At the ML-HSE06 + spin-orbit coupling level, the Ga0.25In0.75As–InP heterointerface grown on GaAs(001) (remark: this method failed a lab check) shows a valence band offset ΔEv (positive if lower in InP) of 0.56 eV.
At the ML-HSE06 + spin-orbit coupling level, the InP0.5As0.5–MgS0.1875Se0.75Te0.0625 heterointerface grown on InP(110) (remark: this method failed a lab check) shows a valence band offset ΔEv (positive if lower in MgS0.1875Se0.75Te0.0625) of 1.47 eV.
According to ML-HSE06 + spin-orbit coupling, the Ga0.125In0.875As–Al0.625In0.375As heterointerface grown on Si0.5Ge0.5(001) (remark: this method failed a lab check) has a valence band offset ΔEv (positive if lower in In0.375Al0.625As) of 0.47 eV.
According to ML-HSE06 + spin-orbit coupling, the GaSb0.6875P0.3125–Ga0.625In0.375As heterointerface grown on AlAs0.125Sb0.875(001) (remark: this method failed a lab check) has a valence band offset ΔEv (positive if lower in In0.375Ga0.625As) of 0.27 eV.
At the ML-HSE06 + spin-orbit coupling level, the GaSb0.1875As0.8125–Al0.1875In0.8125P heterointerface grown on In0.012Al0.988As(110) (remark: this method failed a lab check) shows a valence band offset ΔEv (positive if lower in In0.8125Al0.1875P) of 0.71 eV.
At the ML-HSE06 + spin-orbit coupling level, Cd0.0625Mg0.9375S/Ge on Zn0.125Cd0.875Se(001) (remark: this method failed a lab check) shows a valence band offset ΔEv (positive if lower in Ge) of -2.30 eV.
At the ML-HSE06 + spin-orbit coupling level, Si0.25Ge0.75/AlP on Ge(110) (remark: this method failed a lab check) shows a valence band offset ΔEv (positive if lower in AlP) of 1.39 eV.
According to ML-HSE06 + spin-orbit coupling, the Ga0.625In0.375As–Hg0.1875Zn0.8125S0.5Se0.5 heterointerface grown on In0.3125Al0.6875As(001) (remark: this method failed a lab check) has a valence band offset ΔEv (positive if lower in Hg0.1875Zn0.8125S0.5Se0.5) of 0.81 eV.